Estimated by a model fitted to DFT

At the ML-predicted r2SCAN+rVV10 level, Sr2Si(001) with a GaAs(100) overlayer shows a work of separation of 1.46 J/m².
According to ML-predicted r2SCAN+rVV10, Fm-3m Co2MnSi(110) on P21/c Pb2O3(100) (remark: this method failed a lab check: work of separation) has a work of separation of 1.79 J/m².
According to ML-predicted r2SCAN+rVV10, P42/mnm RuO2(100) on P6/mmm NbB2(10-11) has a work of separation of 3.07 J/m².
According to ML-predicted r2SCAN+rVV10, P63/mmc ZrNi3(0001) on P213 CoSi(111) has a work of separation of 4.05 J/m².
According to ML-predicted r2SCAN+rVV10, ScPtSb(100) with a ZrW2(111) overlayer (remark: this method failed a lab check: work of separation) has a work of separation of 3.35 J/m².
According to ML-predicted r2SCAN+rVV10, cubic GeTe(100) with a MgGeP2(001) overlayer has a work of separation of 0.82 J/m².
According to ML-predicted r2SCAN+rVV10, AgCl(100) with a CuInSe2(110) overlayer has a work of separation of 0.59 J/m².
At the ML-predicted r2SCAN+rVV10 level, YGa2(10-11) with a Pd7Se4(110) overlayer shows a work of separation of 2.55 J/m².
According to ML-predicted r2SCAN+rVV10, Fm-3m Al(100) on I4/mmm SrGa4(103) has a work of separation of 1.51 J/m².
At the ML-predicted r2SCAN+rVV10 level, PdTe2(0001) with a NdGa2(0001) overlayer shows a work of separation of 2.59 J/m².
At the ML-predicted r2SCAN+rVV10 level, Zr2InN(10-10) with a TaSi2(10-10) overlayer shows a work of separation of 2.77 J/m².
According to ML-predicted r2SCAN+rVV10, I-42d CdSiAs2(110) on Pna21 BiInO3(100) has a work of separation of 1.39 J/m².
According to ML-predicted r2SCAN+rVV10, Im-3m Ta(110) on P-1 CaGe2O5(010) (remark: this method failed a lab check: work of separation) has a work of separation of 2.57 J/m².
At the ML-predicted r2SCAN+rVV10 level, Pm-3m ZrIr3(100) on P42/mnm MnO2(100) (remark: this method failed a lab check: work of separation) shows a work of separation of 3.16 J/m².
At the ML-predicted r2SCAN+rVV10 level, La4Ti3O12(01-12) with a CoGe2(110) overlayer (remark: this method failed a lab check: work of separation) shows a work of separation of 1.01 J/m².
According to ML-predicted r2SCAN+rVV10, Mo(110) on MgB-ended MgB2(10−14) (aluminium diboride structure) (remark: this method has passed no lab check, and failed one on pairs that react) has a work of separation of 3.29 J/m².